Machine-learning estimates, not calculations

hexagonal TiSe (10-10)/tetragonal Ir3Si (110) stack / surrogate r2SCAN+rVV10 / work of separation: 3.77 J/m²
orthorhombic WTe2 (001)/cubic V (100) stack / surrogate r2SCAN+rVV10 / work of separation: 1.64 J/m²
tetragonal CuAlTe2 (001)/rhombohedral RbSmO2 (0001) stack / surrogate r2SCAN+rVV10 / work of separation: 0.46 J/m²
P6/mmm YCu5(10-10) on P63mc CdS(10-10) / surrogate r2SCAN+rVV10 (remark: this method failed a lab check: work of separation) / work of separation: 1.69 J/m²
rhombohedral Pt2Te3 (0001)/cubic LaMg2 (111) stack / surrogate r2SCAN+rVV10 / work of separation: 1.55 J/m²
cubic SrCl2 (110)/orthorhombic SrCO3 (101) stack / surrogate r2SCAN+rVV10 / work of separation: 0.57 J/m²
hexagonal Zr (10-11)/orthorhombic ZrSi2 (010) stack / surrogate r2SCAN+rVV10 / work of separation: 4.52 J/m²
cubic DyH2 (111)/orthorhombic SrH2 (001) stack / surrogate r2SCAN+rVV10 (remark: this method failed a lab check: work of separation) / work of separation: 1.08 J/m²
tetragonal MoSi2 (110)/cubic NiSi2 (111) stack / surrogate r2SCAN+rVV10 / work of separation: 2.42 J/m²
cubic LuIr2 (110)/cubic LuMg (110) stack / surrogate r2SCAN+rVV10 / work of separation: 4.06 J/m²
hexagonal ScB2 (10-11)/trigonal Ti2O (0001) stack / surrogate r2SCAN+rVV10 / work of separation: 3.78 J/m²
P6/mmm SrAg5(11-21) on I4/mmm TiH2(101) / surrogate r2SCAN+rVV10 / work of separation: 1.44 J/m²
tetragonal CuInTe2 (110)/orthorhombic In4Te3 (010) stack / surrogate r2SCAN+rVV10 / work of separation: 0.36 J/m²
tetragonal Hf2Si (001)/tetragonal BaHI (001) stack / surrogate r2SCAN+rVV10 (remark: this method failed a lab check: work of separation) / work of separation: 0.74 J/m²
I4/mcm Mo5Si3(110) on P63/mmc TiSe(10-10) / surrogate r2SCAN+rVV10 / work of separation: 2.58 J/m²
cubic ScPt3 (100)/trigonal Co2AlSi2 (01-11) stack / surrogate r2SCAN+rVV10 / work of separation: 4.4 J/m²
hexagonal LiPd (0001)/orthorhombic Ag3Sn (100) stack / surrogate r2SCAN+rVV10 / work of separation: 2.17 J/m²
cubic BaTe (100)/tetragonal CaGeN2 (001) stack / surrogate r2SCAN+rVV10 / work of separation: 0.72 J/m²
Pnnm OsAs2(101) on F-43m ZnTe(100) / surrogate r2SCAN+rVV10 / work of separation: 1.18 J/m²
Cmcm HfSi2(010) on Fm-3m ScSe(100) / surrogate r2SCAN+rVV10 / work of separation: 1.85 J/m²
tetragonal TaRu (101)/cubic VTc (111) stack / surrogate r2SCAN+rVV10 / work of separation: 4.62 J/m²
cubic PdAs2 (110)/cubic LaPd3 (110) stack / surrogate r2SCAN+rVV10 / work of separation: 2.75 J/m²
hexagonal MgTe (10-10)/monoclinic La2SiO5 (100) stack / surrogate r2SCAN+rVV10 / work of separation: 1.09 J/m²
cubic ZrN (100)/orthorhombic BaI2 (100) stack / surrogate r2SCAN+rVV10 (remark: this method failed a lab check: work of separation) / work of separation: 0.49 J/m²